Within ML-r2SCAN+rVV10, I$_5$YZn (Cmcm) is found to have a B$_0$ of 12.9 GPa.